Surrogate-model predictions

{"compound": "TmMg(110)/Ti2O(01-11)", "method": "ML-estimated r2SCAN+rVV10", "work of separation [J/m^2]": 2.45}
{"compound": "NaCl(110)/CaZrO3(001)", "method": "ML-estimated r2SCAN+rVV10", "work of separation [J/m^2]": 1}
{"compound": "I-4 Ni3P(110) on Pm-3m RuAl(110)", "method": "ML-estimated r2SCAN+rVV10", "work of separation [J/m^2]": 3.45}
{"compound": "Pnma Ir2Si(010) on C2/c BiVO4(010)", "method": "ML-estimated r2SCAN+rVV10", "remark": "this method failed a lab check: work of separation", "work of separation [J/m^2]": 1.21}